Estimates, from a fitted model

Columns: ML-estimated volume per atom [Å³ per atom]; ML-estimated volume modulus [gigapascals]
monoclinic NaPrCr₂O₈ [C2/m, #12]: 14.30 67
K₂EuGaSi₄O₁₂: 14.63 64
Ge₂RuSm₂Ti₉: 18.26 106
SnMo₃H₂O₉: 10.54 147
triclinic KRbH₄W₂N₂O₆ [P1̄, #2]: 14.44 23.4
CsNa₂ClO₂: 20.6 28.4
Nd2B5F21 [P2/c]: 12.97 32.3
Pb₄BrF: 28.2 34.5
Ba₂LuHfO₆: 15.23 152
Li₂CuMoC₂O₈: 11.40 49.7
Rh₀.₁Mn₀.₉: 13.22 107
Cd₃Te₂ICl: 32.4 24.0
Co₀.₁₆Ta₀.₈₄S₂: 18.87 66
SrHo₆P₄O₂₀: 12.27 141
Cs₁₃Ta₁₀F: 45.4 12.6
orthorhombic La₃GaH₂Br₂ [Pnma, #62]: 23.7 47.7